Values estimated by a neural network (not first-principles results).

Within ML-r²SCAN+rVV10, amorphous Ni46B39Mo15 oxide (remark: a learned potential made the glass) is found to have a mass density of 4.2 g/cc.